We used a machine-learned model to estimate what the named method would give for every value below; these are not calculations or measurements. Some random noise has been added.

Our ML-r2SCAN estimate of the dopant segregation energy for the Sb-on-Si substitution placed at the RuO2 (rutile type)-on-SiGe(001) interface (remark: an idealized interface) is -0.8 eV.
For reference, the ML-HSE06 pair binding energy (neutral charge states, negative if unbound) for one Na atom in an interstitial position adjacent to a single Br atom replacing O in quartz-type GeO2 is about 0.2 eV.
For Mo(110) in contact with NbC(001) (rock salt structure) across an interface containing 1/3 ML of C (remark: this method has passed no lab check, and failed one on pairs that react), we find the ML-r2SCAN+rVV10 relaxed adhesion energy (work per area to split the interface, minimized over which surface keeps the impurity) to be about 3.11 J/m².
In this work, the sequential binding energy (energy with which the preformed neutral cluster holds one further neutral interstitial) for the C_i defect bound to a vacancy decorated with four In on adjacent substitutional sites in germanium at the ML-HSE06 level is 2.5 eV.
The ML-HSE06 binding energy (neutral pair relative to its separate neutral parts, positive if bound) for the nearest-neighbour pair of the S-on-O substitution and a single Ca atom replacing Hf in HfO2 (P21/c) is 0.43 eV.
